Estimates from a network trained on simulations for known or invented materials (not calculations)

Task: estimate the ML-r2SCAN, quasi-harmonic to first order result for FeSbO4 (space group I41md).
Answer: mean linear thermal expansion at 300 K by r2SCAN 5 10⁻⁶/K

Task: estimate the ML-r2SCAN with HSE06 band edges result for the SiGe(110)/LaRh2 interface (remark: this method failed a lab check).
Answer: electron barrier 0.7 eV

Q: What does ML-hybrid DFT (HSE06) give for amorphous S47Se34Ge19 (remark: a learned potential made the glass)?
A: The estimated gap without tail states is 2.8 eV.

Q: What does ML-DFT (r2SCAN) give for Ca2Lu2O5 (space group Cmc21)?
A: The formation energy is -3.5 eV/atom.

Q: What does ML-r2SCAN+rVV10 give for ordered La3BiTe1.5Se0.5 (space group C2/m)?
A: The formation energy is -1.7 eV/atom.

Task: estimate the ML-DFT (r2SCAN) result for the α-Ga2O3(0001)/PdAs2 interface.
Answer: interface energy 1.7 J/m²

Q: What does ML-r2SCAN with HSE06's shift give for amorphous Se72Cu15Ge13 (remark: a learned potential made the glass; this method failed a lab check)?
A: The estimated Tauc gap is 1.4 eV.

Q: What does ML-r2SCAN+rVV10 give for amorphous Se37Ge33Te30 (remark: a learned potential made the glass)?
A: The formation energy is -0.1 eV/atom.

Q: What does ML-DFT (r2SCAN) give for the gadolinium niobium oxide GdNbO4 (space group C2221)?
A: The bulk modulus is 139 GPa.

Task: estimate the ML-HSE06 + SOC result for In0.625Al0.1875Ga0.1875As/In0.4375Al0.5625As on In0.625Ga0.375As0.4375P0.5625(110) (remark: this method failed a lab check).
Answer: electron barrier from the first layer into the second 0.4 eV

Q: What does ML-r2SCAN+rVV10 give for Ba2GeO4 (space group Pnma)?
A: The shear modulus is 34 GPa.

Task: estimate the ML-hybrid DFT (HSE06) result for the (0001) surface of Sn3AgPt2Th2Tm (space group P3) (from the bulk band edges) (remark: 4f levels left out).
Answer: ionization potential 3.8 eV